Approximate values: calculated results with some random noise added.

For the P63/mmc MoSe2(0001)/Cmcm SnSe(010) interface, approximate r²SCAN+rVV10 gives the work of separation as 0.64 J/m².
For Nb(110) on a Ta2Si(112) substrate, the approximate r²SCAN+rVV10 work of separation is about 4.54 J/m².
The approximate r²SCAN+rVV10 prediction for the work of separation of the Fm-3m Ag(111)/Pcca BiGaO3(100) interface (remark: this method failed a lab check: work of separation) is 0.62 J/m².
According to approximate r²SCAN+rVV10, the work of separation for Fm-3m AcH2(111) on R-3 MgTiO3(0001) (remark: this method failed a lab check: work of separation) equals about 1.47 J/m².
For the work of separation of Pm-3m HoRh(100) on Fm-3m TiC(100), approximate r²SCAN+rVV10 yields about 2.4 J/m².
Within the approximate r²SCAN+rVV10 approximation, the work of separation for Sb(0001) on a quartz-type SiO2(0001) substrate (remark: this method failed a lab check: a work of adhesion's change between two substrates) takes the value 0.14 J/m².
Within the approximate r²SCAN+rVV10 approximation, the work of separation for the P4/mmm MnPt(101)/R-3 ZnPtF6(01-12) interface (remark: this method failed a lab check: work of separation) takes the value about 1.98 J/m².
Approximate r²SCAN+rVV10 puts the work of separation for F-43m ScPtSb(100) on Pnma PbCl2(100) at about 1.41 J/m².
Going by approximate r²SCAN+rVV10, the work of separation for the Fm-3m LaP(100)/F-43m TiCoSb(100) interface should be 2.5 J/m².
The work of separation for the I-42m NiSi3P4(102)/P42/mnm GeO2(100) interface, according to approximate r²SCAN+rVV10, is about 0.72 J/m².
As for Ag(111) on W-ended W2B(001) (CuAl2 structure), the work of separation with approximate r²SCAN+rVV10 comes out at about 3.66 J/m².
Method: approximate r²SCAN+rVV10; property: work of separation; structure: Pa-3 CuS2(100) on Pbcn CaB2O4(001) (remark: this method failed a lab check: work of separation); value: about 0.12 J/m².
Within approximate r²SCAN+rVV10, the work of separation for P21/m TaSe3(10-1) on Fm-3m TaN(100) comes to 0.48 J/m².
Based on approximate r²SCAN+rVV10, the work of separation for the Fm-3m LaSe(100)/Pnma Mg2SiO4(100) interface (remark: this method failed a lab check: work of separation) is estimated at about 0.6 J/m².
Based on approximate r²SCAN+rVV10, the work of separation for the P-31m CaSb2O6(11-20)/R-3 CaSnF6(01-12) interface is estimated at about 1.48 J/m².
According to approximate r²SCAN+rVV10, the work of separation for the Fm-3m GeTe(111)/Pnma BiF3(100) interface equals about 0.53 J/m².
